Machine-learning estimates, not calculations

HfO2 (Pca2_1), sulfur incorporated on the oxygen sublattice complexed with zirconium incorporated on the hafnium sublattice (SO–ZrHf) by ML-HSE06 (remark: shallow levels aren't counted) -> (4+/2+) charge transition level above the VBM 1.42 eV
zinc-blende SiC, beryllium incorporated on the silicon sublattice complexed with the nickel interstitial (Be_Si–Ni_i) by ML-predicted HSE06 -> pair binding energy (isolated defects minus complex) for Be_Si[−] + Ni_i[+] -> (Be_Si–Ni_i)[0] 2.41 eV